# Estimates from a network trained on simulations for possibly hypothetical materials

Q: What does ML-r²SCAN+rVV10 give for (SiO2)0.741(GeO2)0.201(B2O3)0.058 glass (remark: a learned potential made the glass)?
A: The ρ is 2.47 g/cm3.

Q: What does ML-r²SCAN+rVV10 give for (ZrO2)0.28(GeO2)0.27(HfO2)0.24(SiO2)0.21 glass (remark: a learned potential made the glass)?
A: The ρ is 5.26 g/cm3.

Task: estimate the ML-r²SCAN+rVV10 result for (SiO2)0.901(P2O5)0.099 glass (remark: a learned potential made the glass).
Answer: ρ 2.28 g/cm3

Task: estimate the ML-r²SCAN+rVV10 result for (SiO2)0.481(Al2O3)0.179(MgO)0.284(Nb2O5)0.056 glass (remark: a learned potential made the glass).
Answer: ρ 2.97 g/cm3

Task: estimate the ML-r²SCAN+rVV10 result for (In2O3)0.579(Al2O3)0.175(SiO2)0.246 glass (remark: a learned potential made the glass).
Answer: ρ 5.61 g/cm3

Q: What does ML-r²SCAN+rVV10 give for amorphous Ta63Al27Nb10 oxide (remark: a learned potential made the glass)?
A: The ρ is 6.32 g/cm3.

Q: What does ML-r²SCAN give for amorphous Al73B12W15 (remark: a learned potential made the glass)?
A: The ρ is 5.47 g/cm3.

Q: What does ML-r²SCAN give for Ni64Au29Ca7 glass (at.%) (remark: a learned potential made the glass)?
A: The ρ is 11.78 g/cm3.

Q: What does ML-r²SCAN+rVV10 give for (ZnO)0.576(SiO2)0.283(Ga2O3)0.087(GeO2)0.054 glass (remark: a learned potential made the glass)?
A: The ρ is 4.40 g/cm3.

Q: What does ML-r²SCAN+rVV10 give for (Ga2O3)0.302(In2O3)0.286(ZnO)0.413 glass (remark: a learned potential made the glass)?
A: The ρ is 5.97 g/cm3.

Task: estimate the ML-r²SCAN+rVV10 result for amorphous Si81Zr19 oxynitride with 46% N (remark: a learned potential made the glass).
Answer: ρ 3.27 g/cm3

Q: What does ML-r²SCAN+rVV10 give for (Ta2O5)0.479(Bi2O3)0.231(TiO2)0.291 glass (remark: a learned potential made the glass)?
A: The ρ is 7.54 g/cm3.

Q: What does ML-r²SCAN+rVV10 give for Ge31Sb26Te31Se12 glass (at.%) (remark: a learned potential made the glass)?
A: The ρ is 5.57 g/cm3.

Q: What does ML-r²SCAN+rVV10 give for (SnO2)0.64(HfO2)0.19(ZnO)0.17 glass (remark: a learned potential made the glass)?
A: The ρ is 7.06 g/cm3.

Q: What does ML-r²SCAN+rVV10 give for amorphous Ge31Cl22Se29S18 (remark: a learned potential made the glass)?
A: The ρ is 3.37 g/cm3.

Task: estimate the ML-r²SCAN+rVV10 result for amorphous La55Al26Si19 oxide (remark: a learned potential made the glass).
Answer: ρ 5.01 g/cm3